We used a machine-learned model to estimate what the named method would give for every value below; these are not calculations or measurements. Some random noise has been added.

Property: incremental interstitial binding energy; system: an interstitial Li atom bound to the Se4V cluster in diamond-cubic Ge (Fd-3m) (remark: all defects neutral); surrogate HSE06 value: about 1.4 eV.
System: Pt$_{i}$-Cu$_{i}$ in germanium; functional: surrogate HSE06; binding energy for neutral pair from neutral constituents (positive if bound): 1.1 eV.
Going by surrogate HSE06, the trap binding energy (last interstitial only, all species neutral, positive if trapped) for the complex formed when an extra Li atom between lattice sites joins the dopant-decorated vacancy Sb4V in diamond-cubic Ge (Fd-3m) should be 0.7 eV.
What does surrogate HSE06 give for the binding energy Eb (positive if bound) for neutral pair from neutral constituents of Nb on Ge's site next to S on Ge's site in diamond-cubic Ge (Fd-3m)? 1.5 eV.
Density functional theory with surrogate HSE06 puts the E_bind (neutral pair from neutral constituents, positive if bound) for Cd_Ge–Pdᵢ in zincblende Si₀.₅Ge₀.₅ (an ordered alloy) at 1.63 eV.
Applied to Cu on Si's site next to interstitial Pt in zinc-blende SiGe (F-43m, an ordered alloy), surrogate HSE06 gives the binding energy E_b (neutral defects, isolated defects minus complex) as 1.9 eV.
Question: For interstitial Hf bound to a vacancy whose nearest neighbours include two C in diamond cubic silicon (Fd-3m, no. 227), what is the interstitial binding energy (relative to the existing neutral cluster and a distant neutral interstitial, positive if bound) in surrogate HSE06? Answer: 5.3 eV.
For reference, the surrogate HSE06 binding energy (positive if they attract) (between neutral defects) for the Zr-Hf pair (Zr_i–Hf_Ge) in germanium is about 1.4 eV.
The entry for La on Ge's site next to interstitial Fe in zinc-blende SiGe (F-43m, an ordered alloy) records the surrogate HSE06 pairing energy for neutral defects (isolated defects minus complex) as 2.05 eV.
Modelling B on Si's site next to Hf on Ge's site in zinc-blende SiGe (F-43m, an ordered alloy) with surrogate HSE06, one finds that the E_bind (isolated defects minus complex) for neutral pair from neutral constituents is 0.7 eV.
The value we adopt for the surrogate HSE06 binding energy (positive if they attract) (between neutral defects) of Cr on Ge's site next to interstitial Zn in diamond-cubic Ge (Fd-3m) is 1.71 eV.
